# Machine-learning estimates for materials that may not exist (not first-principles results)

We ran ML-DFT (r2SCAN) on Cs₆PbCl₈ (Cmce, No. 64) and found that its enthalpy of formation is -2.13 eV per atom.
We ran ML-DFT (r2SCAN) on Mg₃Cu₄Ge (Pmmm, No. 47) and found that its enthalpy of formation is -0.06 eV per atom.